Estimates for ideal, clean interfaces

1. Cmcm Ca3VN3(010) on R-3 ZnSnF6(01-12): ML-r2SCAN+rVV10 work of separation 1.2 J/m²
2. nickel monoaluminide (110) [Pm3̄m] covered by scandium digermanide (021) [Cmcm]: ML-r2SCAN+rVV10 work of separation 2.4 J/m²
3. zirconium(101̄0) [P6₃/mmc] covered by niobium-tin(100) [Pm3̄n]: ML-r2SCAN+rVV10 work of separation 4.1 J/m²
4. I4/mcm W5Si3(110) on P63/mmc AlTi4N3(0001): ML-r2SCAN+rVV10 work of separation 5.3 J/m²
5. P63/mmc Co(0001) on P42/mnm CoGa3(100): ML-r2SCAN+rVV10 work of separation 3.1 J/m²
6. strontium orthovanadate (0001) [R3̄m] covered by beryllium oxide (0001)A [P6₃mc]: ML-r2SCAN+rVV10 work of separation 2.3 J/m²
7. magnesium germanium nitride (100) [Pna2₁] covered by Nb₃Se₄(101̄0) [P6₃/m]: ML-r2SCAN+rVV10 (remark: this method failed a lab check: work of separation) work of separation 1.8 J/m²
8. C49-type hafnium disilicide (111) with a scandium(0001) overlayer: ML-r2SCAN+rVV10 (remark: this method has passed no lab check, and failed one on pairs that react) work of separation 3.6 J/m²